ML-r2SCAN gives the Li4Pb (310) surface (I4/m) a tensile surface stress τ averaged over in-plane directions of 0.26 N/m.

ML-r2SCAN+rVV10 predicts that the (0001) surface of Ca4CdTe5 (R-3m) has a tensile surface stress τ averaged over in-plane directions of -0.40 N/m.

ML-r2SCAN predicts that the Hg2PO2(SO3)2Cl (001) surface (P21) has a tensile surface stress τ averaged over in-plane directions of 0.14 N/m.

ML-r2SCAN predicts that the Sr12O11 (201) surface (Cm) has a tensile surface stress τ averaged over in-plane directions of 1.05 N/m.